Calculated results with some random noise added

approximate HSE06 run on α-Al2O3 [R-3c], nearest-neighbour configuration of C occupying one O site and the Si_Al substitutional defect finished: energy gain upon C_O(-1) + Si_Al(+1) → C_O–Si_Al(0) = 0.82 eV
approximate HSE06 run on baddeleyite-type HfO2, one N atom in place of a host O atom next to a single Li interstitial (remark: some electrons of N_O–Li_i(-2) may be the host's own; some electrons of Li_i(-1) may be the host's own) finished: pair binding energy (N_O(-1) + Li_i(-1) → N_O–Li_i(-2)) = -0.18 eV
approximate HSE06 run on 4H-SiC, F_C-P_Si complex finished: +3/+2 level relative to the VBM = 0.02 eV
approximate HSE06 run on monoclinic Ga2O3, Mg on Ga's site next to Zn on Ga's site (remark: the host may rearrange around Mg_Ga–Zn_Ga(+1)) finished: +1/0 charge-state transition energy above the VBM = 0 eV
approximate HSE06 run on wurtzite GaN, first-neighbour pair formed by interstitial Li and Mn on the Ga sublattice finished: binding energy for all-neutral constituents = 2.03 eV